Output of a DFT surrogate for real and hypothetical materials (not first-principles results)

## BBaO4Y [Ama2, #40]
ML-r2SCAN results
remark: without LO-TO splitting
highest optical phonon frequency at Γ: 1292 cm^-1

## CuO7Ti3 [Cc, #9]
ML-HSE06 results
remark: without LO-TO splitting
highest optical phonon frequency at Γ: 835 cm^-1

## Cd2O6STe [C2/c, #15]
ML-r2SCAN results
remark: without LO-TO splitting
highest optical phonon frequency at Γ: 1109 cm^-1

## BaO2 [I4/mmm, #139]
ML-PBE0 results
remark: without LO-TO splitting
highest optical phonon frequency at Γ: 963 cm^-1

## CrNbO4 [C2/m, #12]
ML-HSE06 results
remark: without LO-TO splitting
highest optical phonon frequency at Γ: 913 cm^-1

## IK3O5 [R3m, #160]
ML-r2SCANh results
remark: without LO-TO splitting
highest optical phonon frequency at Γ: 801 cm^-1

## Co3O9PdSc2 [Immm, #71]
ML-r2SCAN results
remark: without LO-TO splitting
highest optical phonon frequency at Γ: 697 cm^-1

## O6RhY2Zn [P21/c, #14]
ML-r2SCAN results
remark: without LO-TO splitting
highest optical phonon frequency at Γ: 643 cm^-1

## AgScSe2 [P-421m, #113]
ML-r2SCAN results
remark: without LO-TO splitting
highest optical phonon frequency at Γ: 247 cm^-1

## BaMg3O4 [Cmmm, #65]
ML-r2SCAN results
remark: without LO-TO splitting
highest optical phonon frequency at Γ: 618 cm^-1

## NaP4 [P21/c, #14]
ML-r2SCAN results
remark: without LO-TO splitting
highest optical phonon frequency at Γ: 498 cm^-1

## BiNbO4 [Cmc21, #36]
ML-r2SCAN results
remark: without LO-TO splitting
highest optical phonon frequency at Γ: 878 cm^-1

## C8H20BLiO4 [P21212, #18]
ML-r2SCAN+rVV10 results
remark: without LO-TO splitting
highest optical phonon frequency at Γ: 3269 cm^-1

## Ba4GeNa2O [Fm-3m, #225]
ML-r2SCAN results
remark: without LO-TO splitting
highest optical phonon frequency at Γ: 224 cm^-1

## Al2Na4O5 [C2/c, #15]
ML-r2SCAN results
remark: without LO-TO splitting
highest optical phonon frequency at Γ: 864 cm^-1

## C4N4NiZn [P2, #3]
ML-r2SCAN results
remark: without LO-TO splitting
highest optical phonon frequency at Γ: 2378 cm^-1

## CrF6Y [I-4, #82]
ML-r2SCAN+U results
remark: without LO-TO splitting
highest optical phonon frequency at Γ: 622 cm^-1

## MgPt3O6 [Cmmm]
ML-PBEsol+U results
remark: without LO-TO splitting
highest optical phonon frequency at Γ: 735 cm^-1

## BiGeO4 [C2/c, #15]
ML-r2SCAN results
remark: without LO-TO splitting
highest optical phonon frequency at Γ: 771 cm^-1

## K7Nb(SO4)6 [R-3]
ML-r2SCANh results
remark: without LO-TO splitting
highest optical phonon frequency at Γ: 1287 cm^-1

## TlP15 [P-1]
ML-r2SCAN+rVV10 results
remark: without LO-TO splitting
highest optical phonon frequency at Γ: 493 cm^-1

## Cu2FeO6 [C2/c, #15]
ML-r2SCAN+U results
remark: without LO-TO splitting
highest optical phonon frequency at Γ: 984 cm^-1

## SeTe2Zn3 [Cc, #9]
ML-r2SCAN+rVV10 results
remark: without LO-TO splitting
highest optical phonon frequency at Γ: 213 cm^-1

## AlCsPo2 [C2/c, #15]
ML-HSEsol results
remark: without LO-TO splitting
highest optical phonon frequency at Γ: 347 cm^-1

## BaHgSnSr [F-43m, #216]
ML-r2SCAN results
remark: without LO-TO splitting
highest optical phonon frequency at Γ: 114 cm^-1

## Al3Be2Ga3O11 [P4/mmm, #123]
ML-r2SCAN results
remark: without LO-TO splitting
highest optical phonon frequency at Γ: 953 cm^-1

## Zn35SnTe36 [P3m1]
ML-r2SCAN+rVV10 results
remark: without LO-TO splitting
highest optical phonon frequency at Γ: 209 cm^-1

## O6Te2Ti [C2/m, #12]
ML-r2SCAN+rVV10 results
remark: without LO-TO splitting
highest optical phonon frequency at Γ: 823 cm^-1

## Li6O7Sb2 [P1, #1]
ML-r2SCANh results
remark: without LO-TO splitting
highest optical phonon frequency at Γ: 753 cm^-1

## NaSbTe2 [R-3m, #166]
ML-r2SCAN+rVV10 results
remark: without LO-TO splitting
highest optical phonon frequency at Γ: 167 cm^-1

## Al2Te2S [Imm2]
ML-r2SCAN+rVV10 results
remark: without LO-TO splitting
highest optical phonon frequency at Γ: 467 cm^-1

## MgMn3O8Ti [C2/m, #12]
ML-r2SCAN+U results
remark: without LO-TO splitting
highest optical phonon frequency at Γ: 701 cm^-1